Throughout this document, values are a machine-learned model's estimates of what the named functional would produce, not calculations or measurements. Some random noise has been added.

We consider Al at an interstitial site at the interface of YGe on Si(110) (remark: an idealized interface), for which the ML-r2SCAN solute segregation energy (energy with the dopant at its preferred interface site less that with it in the semiconductor) is -2.82 eV.
For a system consisting of an extra S atom between lattice sites where HfGe meets Si(001) (remark: an idealized interface), the ML-r2SCAN segregation energy (dopant energy at the best interface site minus that inside the semiconductor) is about -3.1 eV.
In this work, the interfacial segregation energy for the Mo interstitial at the Si(111) face beneath a layer of Zr2Si (remark: an idealized interface) at the ML-r2SCAN level is -2.7 eV.
The ML-HSE06 functional places the defect-defect binding energy for an interstitial Zn atom and substitutional Br on the O site side by side in α-Al2O3 (remark: all defects neutral) at -1.64 eV.
Note that the ML-r2SCAN interface segregation energy for an interstitial Al atom at the interface of ZrCu5 on Si(111) (remark: an idealized interface) is about -2.9 eV.
Here the pairwise binding energy for a complex of Cl occupying one Ge site and a substitutional Si atom at nearest-neighbour separation in germanium (remark: all defects neutral) is given by ML-HSE06 as 0.3 eV.
Evaluating the segregation energy (minimum dopant energy over interface sites minus its energy within the semiconductor) for Gd5Si3 on Ge(111) with an extra Ta atom between lattice sites at the interface (remark: an idealized interface) with ML-r2SCAN gives about -4.1 eV.
